Machine-learning estimates, not calculations

| Formula | Space group | Case | Functional | Remark | ε(3−/2−) − E<sub>v</sub> [eV] |
|---|---|---|---|---|---|
| polar orthorhombic hafnium oxide | Pca2<sub>1</sub> | carbon–molybdenum complex (CO–MoHf) | surrogate HSE06 | shallow levels aren't counted | 5.13 |